Machine-learning estimates, not calculations

estimated r2SCAN+rVV10 predicts that P3121 GaAsO4(0001) on P-3m1 MgBr2(0001) has an interfacial work of separation of 0.27 J/m2. estimated r2SCAN+rVV10 predicts that Pm-3n V3Sn(100) on P4/mmm PdHg(101) has an interfacial work of separation of 2.49 J/m2. estimated r2SCAN+rVV10 gives P-6m2 TaN(10-10) on P-421m BaTe3(001) (remark: this method failed a lab check: work of separation) an interfacial work of separation of 0.3 J/m2. estimated r2SCAN+rVV10 gives fluorite-type PtIn2(111) deposited on orthorhombic Sb2S3(100) (remark: this method failed a lab check: work of separation) an interfacial work of separation of 0.46 J/m2. estimated r2SCAN+rVV10 gives the Sc(0001)/LaAlO3(11−20) (rhombohedral perovskite type) interface (remark: this method failed a lab check: a work of adhesion's change between two substrates) an interfacial work of separation of 2.49 J/m2. estimated r2SCAN+rVV10 gives β′-TaRu(101) deposited on cubic ErSb(100) an interfacial work of separation of 2.5 J/m2. estimated r2SCAN+rVV10 predicts that orthorhombic CaTi2O4(010) deposited on tetragonal ZnF2(110) (remark: this method failed a lab check: work of separation) has an interfacial work of separation of 1.5 J/m2. estimated r2SCAN+rVV10 predicts that cubic Mo3Si(100) deposited on sulvanite-type Cu3VSe4(100) (remark: this method failed a lab check: work of separation) has an interfacial work of separation of 1.84 J/m2. estimated r2SCAN+rVV10 predicts that hexagonal Nb2GaC(0001) deposited on C15 NdMg2(111) has an interfacial work of separation of 3.11 J/m2. estimated r2SCAN+rVV10 gives hexagonal WC(10-10) deposited on tetragonal Zr2Si(001) an interfacial work of separation of 5.22 J/m2. estimated r2SCAN+rVV10 gives WC-type ZrTe(11-20) deposited on tetragonal TiAl3(001) an interfacial work of separation of 2.37 J/m2. estimated r2SCAN+rVV10 gives fcc Pt(111) deposited on cubic GaP(110) (remark: this method failed a lab check: work of separation) an interfacial work of separation of 2.61 J/m2. estimated r2SCAN+rVV10 predicts that rhombohedral Ti5Al2C3(0001) deposited on orthorhombic KAuO2(001) (remark: this method failed a lab check: work of separation) has an interfacial work of separation of 0.32 J/m2. estimated r2SCAN+rVV10 predicts that orthorhombic Fe3Al2Si4(001) deposited on rhombohedral KHoS2(0001) (remark: this method failed a lab check: work of separation) has an interfacial work of separation of 0.36 J/m2. estimated r2SCAN+rVV10 gives the Al3Sc(111)/CoSi(001) (FeSi type) interface (remark: this method has passed no lab check, and failed one on pairs that react) an interfacial work of separation of 3.01 J/m2. estimated r2SCAN+rVV10 predicts that rock-salt TbAs(100) deposited on tetragonal Zr2Ni(101) has an interfacial work of separation of 2.38 J/m2.